Crystal  Symmetry  Case  Functional  Result
NiTa<sub>3</sub>In<sub>4</sub>  P4/mmm, #123  -  ML-r2SCAN  plasmonic quality −ε1/ε2 at 633 nm 0.04
Co<sub>3</sub>Y<sub>4</sub>O<sub>6</sub>F<sub>6</sub>  R3, #146  -  ML-r2SCAN+U and HSE06  largest clamped film e31f 0.64 C/m²
AlGaAgTe2As  P-1  -  ML-r2SCAN+rVV10  isochoric specific heat at 298 K 0.262 J/(g K)
La<sub>2</sub>TaNbN<sub>5</sub>  Cmc2<sub>1</sub>, #36  -  ML-r2SCAN  states at the Fermi level 0.239 per eV per atom
Sr20Ta8O39  P1  -  ML-r2SCAN+U and HSE06  largest shear d 6.9 pC/N
HfSnWSe<sub>6</sub>  P1, #1  neutral Hf vacancy (V<sub>Hf</sub>), Hf-rich  ML-r2SCAN  change of net moment 0.00 μB
In<sub>2</sub>CrScO<sub>6</sub>  C2/c, #15  -  ML-r2SCAN+U  distance to the next conduction band of its spin 1.12 eV
YHfMgScS<sub>6</sub>  P-1, #2  -  ML-r2SCAN shifted to the HSE06 gap  estimated onset above band gap 0.465 eV